README: all listed values are machine-learned estimates of what the stated method would give and should not be cited as calculations or measurements. Some random noise has been added.

ML-estimated r²SCAN+rVV10 predicts the film-substrate work of separation (including relaxation, with the impurity remaining on the surface where it is more stable) for an interface holding S at a dose of 3.4e14 cm^-2 between Al(111) and Nb-terminated NbB2(0001) (remark: this method has passed no lab check, and failed one on pairs that react) to be 2.2 J/m2.
In the ML-estimated HSE06 description of the H_Se substitutional defect in the first coordination shell of one Cl atom in place of a host Se atom in single-layer MoSe2, the defect binding energy (pair and separate parts all uncharged, positive means bound) is 1.3 eV.
The entry for the Cr(110)-on-SrF2(111) interface carrying 4.3 atoms of C per square nanometre (remark: this method failed a lab check: a work of adhesion's change between two substrates) records the ML-estimated r²SCAN+rVV10 work of separation after relaxation as 0.4 J/m2.
For TiAl(101) in contact with baddeleyite-type HfO2(-111) across an interface containing 6.9 atoms of Cl per square nanometre (remark: not checked against measurements), the separation energy per unit area (after relaxation, impurity kept on the side that minimizes the energy) expected from ML-estimated r2SCAN is 0.12 J/m2.
The short answer is that the ML-estimated HSE06 complex binding energy for neutral pair from neutral constituents (positive = bound) for the Cu_Zr-Zn_Zr associate in baddeleyite (zirconium dioxide) is -0.2 eV.
In ML-estimated r2SCAN, the work of separation after relaxation associated with a film of Al(111) on MgB-terminated MgB2(10-14) with 0.88 ML of C at the interface (remark: not checked against measurements) is 1.3 J/m2.
With exchange and correlation described by ML-estimated HSE06, the Eb (energy cost of separating the pair) for neutral pair from neutral constituents for Sn on Ge's site next to interstitial Co in zinc-blende SiGe (F-43m, an ordered alloy) is about 0.6 eV.
The ML-estimated r²SCAN+rVV10 result for the relaxed film-substrate work of separation of the interface between Sn(100) and RuSi(110) containing S at a dose of 1.2e15 cm^-2 (remark: this method has passed no lab check, and failed one on pairs that react) is 0.9 J/m2.
Checked the ML-estimated r2SCAN segregation energy for an extra Pd atom between lattice sites at an interface site in the amorphous SiO2/Si(001) stack (remark: an idealized interface; a learned potential made the glass) and got 0.3 eV.
For a single Bi atom replacing Si at the junction of MoNi4 and Si(111) (remark: an idealized interface), ML-estimated r2SCAN gives the interface segregation energy (lowest-energy interface site minus semiconductor bulk site) as -1.11 eV.
Density functional theory with ML-estimated r2SCAN puts the relaxed work of adhesion for Co(0001) in contact with rutile-type TiO2(101) across an interface containing 5.3 atoms/nm² of O (remark: not checked against measurements) at 1.1 J/m2.
Based on ML-estimated r2SCAN, the interface segregation energy (lowest-energy interface site minus semiconductor bulk site) for the Er/Si(110) interface with Se on a host lattice site (remark: an idealized interface) is estimated at -2.4 eV.
According to ML-estimated r2SCAN, the dopant segregation energy (positive if the dopant prefers the semiconductor interior to every interface site) for an extra Na atom between lattice sites at the interface of Si(001) with an overlayer of amorphous ErLaO3 (remark: an idealized interface; a learned potential made the glass) equals about -3.8 eV.
Checked the ML-estimated r2SCAN separation energy per unit area (after relaxation, impurity kept on the side that minimizes the energy) for a layer of RuAl(110) on a substrate of Y-terminated YB2(11-21) with Al impurities at 1.1e15 cm⁻² sandwiched between them (remark: not checked against measurements) and got 2.50 J/m2.
We report the ML-estimated r2SCAN segregation energy for the Li interstitial at the junction of Y5Si3 (Mn5Si3 type) and Ge(001) (remark: an idealized interface) as -1.4 eV.
Density functional theory with ML-estimated HSE06 puts the binding energy (positive = bound) for neutral defects for the complex formed by a substitutional P impurity and a substitutional Sr impurity in Ge at 1.8 eV.
Based on ML-estimated r²SCAN+rVV10, the relaxed film-substrate work of separation for the Nb(110)/Ta-terminated Ta2B(001) boundary decorated with 6.0 atoms/nm² of F (remark: this method has passed no lab check, and failed one on pairs that react) is estimated at 2.23 J/m2.
Q: What is the ML-estimated HSE06 binding energy (positive means attraction) for neutral defects for the Vac_Al–Se_As center in zinc-blende AlAs (F-43m, cubic)? A: 2.4 eV.
